Inset: P3Os; ML-estimated κ_L = 26.7 W/(m K).